amorphous Zn0.6Al0.4O0.73N0.31 on Si was studied in ML-r2SCAN with hybrid band edges (remark: a learned potential made the glass; this method failed a lab check), where its conduction band offset (barrier for electrons) equals -0.05 eV.
Ge1 Li2 Na1 Te6 Tl3 (space group I-42d) (at 300 K) was studied in ML-DFT (r2SCAN), where its κL (isotopically pure) equals 0.282 W/mK.
Within an ML model of the study of a defect (r2SCAN, against HSE06's band edges), As at an interstitial site in barium titanium oxide BaTi4O9 (space group Pmmn) (remark: further charges may be stable) is found to have a formation energy of the defect with the Fermi level at mid-gap, under growth conditions that favour it of -0.11 eV.
Within ML-r2SCAN+rVV10, amorphous Sc84Si16 oxynitride with 35% N (remark: a learned potential made the glass) is found to have a density of 3.67 g/cc.